Machine-learning estimates, not calculations

| Compound | Space group | System | Method | Remark | Result |
|---|---|---|---|---|---|
| β-Si3N4 | - | vacancy on the Si sublattice and a single S atom replacing N side by side | ML-estimated HSE06 | shallow levels aren't counted | +1/0 level, VBM-referenced 0.69 eV |
| diamond cubic Si | Fd-3m | nearest-neighbour configuration of the Ni_i defect and the Cu interstitial | ML-estimated HSE06 | shallow levels aren't counted | +1/0 charge-state transition energy above the VBM 0.97 eV |
| α-quartz SiO2 | - | Fe in place of one Si atom paired with interstitial Na | ML-HSE06 | shallow levels aren't counted | transition level above valence band (0/-2) 7.31 eV |
| monoclinic HfO2 | - | 1NN complex of the Nb-on-Hf substitution with F at an interstitial site | ML-estimated HSE06 | shallow levels aren't counted | +1/0 ionization level above the VBM 0.9 eV |
| IGZO (InGaZnO₄) | P2/m | vanadium interstitial defect complexed with hafnium replacing gallium, long-range-ordered alloy | ML-predicted HSE06 | shallow levels aren't counted | transition level above valence band (+3/+2) 2.09 eV |
| tetragonal SnO | - | complex of Si on the Sn sublattice and W substituting for Sn at nearest-neighbour separation | ML-predicted HSE06 | shallow levels aren't counted | transition level above valence band (+2/+1) 0.52 eV |
| zinc-blende SiGe | - | Sc at a site normally held by Ge as a nearest neighbour of N at a site normally held by Ge, an ordered alloy | estimated HSE06 | shallow levels aren't counted | transition level above valence band (0/-1) 0.67 eV |
| HfZrO4 | Pc | Al substituting for Hf next to Sr on the Zr site, an ordered alloy | estimated HSE06 | shallow levels aren't counted | transition level above valence band (0/-1) 1.07 eV |
| zinc-blende ZnS | - | Al atom occupying a Zn site next to Ta substituting for Zn | estimated HSE06 | shallow levels aren't counted | thermodynamic charge transition level (+2/+1) from the valence band 2.46 eV |
| monoclinic Ga2O3 | - | I on the O site next to a Cr_i interstitial | ML-HSE06 | shallow levels aren't counted | +5/+4 level, VBM-referenced 0.33 eV |
| wurtzite GaN | - | Co_i interstitial beside bromine replacing a nitrogen atom | ML-estimated HSE06 | shallow levels aren't counted | +3/+1 charge-state transition energy above the VBM 2.34 eV |
| diamond | - | bismuth in place of one carbon atom paired with a potassium interstitial | ML-HSE06 | shallow levels aren't counted | transition level above valence band (+2/+1) 2.22 eV |
| bulk 2H-MoS2 | - | nearest-neighbor pair of Re on the Mo site and Na replacing a Mo atom | estimated HSE06 | shallow levels aren't counted | thermodynamic 0/-1 level above the valence band 0.26 eV |
| Si2N2O | Cmc21 | substitutional Cl on the O sublattice next to a N atom occupying an O site | ML-HSE06 | shallow levels aren't counted | thermodynamic charge transition level (0/-2) from the valence band 4.99 eV |
| rhombohedral perovskite LaAlO3 | - | substitutional Ag on the La sublattice next to an Y_Al substitution | ML-estimated HSE06 | shallow levels aren't counted | ε(-1/-2) referenced to the valence band edge 1.2 eV |
| wurtzite AlN | - | nearest-neighbor pair of a C_i interstitial and a Ga_Al substitution | ML-predicted HSE06 | shallow levels aren't counted | location of ε(+1/0) above the valence band edge 2.41 eV |